Estimates from a network trained on simulations (not calculations):

According to ML-r2SCAN on a learned potential's paths, Sn diffusing interstitially in RaSnO$_{3}$ (Pm-3m, #221) (ion charge: 2, path: the easiest) has a barrier height for migration of 0.9 eV.

According to ML-HSE06 on a learned potential's paths, C diffusion via vacancies in C$_{14}$H$_{6}$S$_{4}$ (C2/c, #15) (ion charge: 2, path: the easiest) has a barrier height for migration of 0.9 eV.

According to ML-HSE06 on a learned potential's paths, Y migration by the vacancy mechanism in BaLaYHfO6 (P21) (charge: 2, path: the easiest) has a barrier height for migration of 3.2 eV.

At the ML-r2SCAN+rVV10 on a learned potential's paths level, Sb diffusing interstitially in Y$_{5}$Sb$_{2}$ (C2/c, #15) (path: the easiest) shows a barrier height for migration of 1.1 eV.

According to ML-r2SCAN on a learned potential's paths, O diffusion via vacancies in Ba$_{4}$Th$_{3}$TiO$_{12}$ (I4mm, #107) (ion charge: -2, path: the easiest) has a barrier height for migration of 0.5 eV.

According to ML-r2SCAN on a learned potential's paths, Y diffusion via vacancies in Y$_{2}$Si$_{2}$O$_{7}$ (C2/m, #12) (ion charge: 3, path: the easiest) has a barrier height for migration of 1.5 eV.

According to ML-r2SCAN on a learned potential's paths, Zr migration by the vacancy mechanism in ZrPtAs (Pnma) (path: the easiest) has a barrier height for migration of 2.5 eV.

At the ML-HSE06 on a learned potential's paths level, La migration by the vacancy mechanism in LaInO3 (Pnma) (charge: 3, path: the easiest) shows a barrier height for migration of 3.0 eV.

According to ML-HSE06 on a learned potential's paths, Mg diffusion via vacancies in MgHfO$_{3}$ (R3c, #161) (ion charge: 2, path: the easiest) has a barrier height for migration of 2.8 eV.

At the ML-HSE06 on a learned potential's paths level, Ca migration by the vacancy mechanism in CaZrWO6 (Pnma) (charge: 2, path: the easiest) shows a barrier height for migration of 2.2 eV.

At the ML-r2SCAN+rVV10 on a learned potential's paths level, Cl diffusion via vacancies in YOCl (P4/nmm, #129) (path: the easiest) shows a barrier height for migration of 0.6 eV.

At the ML-r2SCAN on a learned potential's paths level, O migration by the interstitial mechanism in NbTi8O7 (Cmmm) (path: the easiest) shows a barrier height for migration of 1.7 eV.

According to ML-HSE06 on a learned potential's paths, O diffusion via vacancies in Gd$_{2}$DyNO$_{7}$ (Cc, #9) (ion charge: -2, path: the easiest) has a barrier height for migration of 0.7 eV.

At the ML-r2SCAN on a learned potential's paths level, N migration by the vacancy mechanism in GaIn7N8 (Cm) (charge: -3, path: the easiest) shows a barrier height for migration of 1.8 eV.

At the ML-r2SCAN+rVV10 on a learned potential's paths level, Al diffusion via vacancies in InAlSb$_{2}$ (P-4m2, #115) (ion charge: 3, path: the easiest) shows a barrier height for migration of 1.8 eV.

At the ML-r2SCAN on a learned potential's paths level, N diffusion via vacancies in VN (P6$_{3}$/mmc, #194) (path: the easiest) shows a barrier height for migration of 3.2 eV.

At the ML-r2SCAN on a learned potential's paths level, N diffusion via vacancies in C$_{24}$H$_{22}$N$_{4}$O$_{6}$ (P-1, #2) (ion charge: 2, path: the easiest) shows a barrier height for migration of 1.1 eV.

According to ML-r2SCAN+rVV10 on a learned potential's paths, silver diffusion via vacancies in monoclinic AgGe$_{14}$H$_{14}$N$_5$O$_3$ (P2/c) (ion charge: 1, path: the easiest) has a barrier height for migration of 1.3 eV.

At the ML-HSE06 on a learned potential's paths level, Zn diffusing interstitially in Zn$_{8}$Ni$_{3}$TeP$_{3}$Se$_{16}$ (P-1, #2) (ion charge: 2, path: the easiest) shows a barrier height for migration of 0.6 eV.

At the ML-r2SCAN on a learned potential's paths level, Eu migration by the vacancy mechanism in EuCo2Rh9 (P6/mmm) (path: the easiest) shows a barrier height for migration of 2.2 eV.

According to ML-HSE06 on a learned potential's paths, O diffusing interstitially in TaZn$_{7}$Sb$_{2}$RuO$_{16}$ (C2/m, #12) (ion charge: 2, path: the easiest) has a barrier height for migration of 1.0 eV.

At the ML-HSE06 on a learned potential's paths level, Zn diffusion via vacancies in ZnF$_{2}$ (I4$_{1}$/amd, #141) (ion charge: 2, path: the easiest) shows a barrier height for migration of 0.5 eV.

At the ML-HSE06 on a learned potential's paths level, Se diffusion via vacancies in BiSb$_{3}$Se$_{6}$ (R-3m, #166) (ion charge: -2, path: the easiest) shows a barrier height for migration of 0.9 eV.

At the ML-r2SCAN on a learned potential's paths level, Al migration by the vacancy mechanism in Al3O3(PO4) (R3m) (charge: 3, path: the easiest) shows a barrier height for migration of 1.4 eV.

At the ML-r2SCAN on a learned potential's paths level, O migration by the vacancy mechanism in BiPu8O7 (Cmmm) (path: the easiest) shows a barrier height for migration of 1.5 eV.

At the ML-r2SCAN on a learned potential's paths level, Al diffusing interstitially in Al$_{3}$Fe$_{2}$N$_{5}$ (P6$_{3}$/mmc, #194) (ion charge: 3, path: the easiest) shows a barrier height for migration of 1.4 eV.

At the ML-r2SCAN+rVV10 on a learned potential's paths level, Zn diffusion via vacancies in BeZnSe$_{2}$ (P-4m2, #115) (ion charge: 2, path: the easiest) shows a barrier height for migration of 1.1 eV.

According to ML-r2SCAN on a learned potential's paths, Pt diffusion via vacancies in bcc Pt (path: the easiest) has a barrier height for migration of 1.2 eV.

According to ML-HSE06 on a learned potential's paths, Sr migration by the vacancy mechanism in Sr2Al6O11 (Pnnm) (charge: 2, path: the easiest) has a barrier height for migration of 2.0 eV.

At the ML-r2SCAN on a learned potential's paths level, Gd diffusion via vacancies in GdVO$_{3}$ (Pc, #7) (ion charge: 2, path: the easiest) shows a barrier height for migration of 2.9 eV.

At the ML-r2SCAN on a learned potential's paths level, Ge diffusing interstitially in MoGe$_{2}$ (I4/mmm, #139) (path: the easiest) shows a barrier height for migration of 0.2 eV.

At the ML-r2SCAN on a learned potential's paths level, Ag diffusion via vacancies in K$_{2}$Ag (P-3m1, #164) (path: the easiest) shows a barrier height for migration of 0.6 eV.